These calculated values have been blurred a little, so none is exact

Within approximate r2SCAN, mobile interstitial Mn, q = +3 in Sc2O3 (bixbyite, unpaired electrons: 4) is found to have a diffusion barrier (in all three dimensions) of 0.58 eV.